Estimates, from a fitted model

compound | ML-estimated band gap [electron volts]
KBaSbS4 is 2.69
Cs4HgSb2Cl12 is 2.82
Zn0.7Be0.3Se is 3.35
Li2TiMo0.01Te0.99O6 is 3.49
NaCdP is 1.07
SrP2SO8 is 7.54
NaSb(ClO4)2 is 5.16
K2InAgBr6 is 2.59
K3FePdSe2S2 is 1.14
InN0.93Sb0.07 is 0.69
Pb2MoSe5 is 1.30
pyrochlore Nd2Ce2O7 is 3.39
CaCdGeSe4 is 2.32
NaGa0.8In0.2Te2 is 1.41
RbAgZrSe3 is 1.16
SrSnN2 is 1.83